Surrogate-model predictions

crystal; space group; case; theory; remark; result
anatase (TiO2); -; Zn occupying one Ti site paired with a single Ta atom replacing Ti at nearest-neighbour distance; surrogate HSE06; shallow levels aren't counted; transition level above valence band (+1/-1) 1.08 eV
α-Al2O3; R-3c; complex of Hf in place of one Al atom and Sn substituting for Al; ML-predicted HSE06; shallow levels aren't counted; ε(0/-1) above the valence band maximum 7.08 eV
zinc-blende GaP; -; nearest-neighbour pair of Zn occupying one Ga site and Ca occupying one Ga site; surrogate HSE06; shallow levels aren't counted; transition level above valence band (-1/-2) 0.36 eV
monoclinic HfO2; P21/c; first-neighbour pair formed by the Mo-on-Hf substitution and the Zr-on-Hf substitution; ML-predicted HSE06; shallow levels aren't counted; 0/-1 thermodynamic level (from VBM) 4.58 eV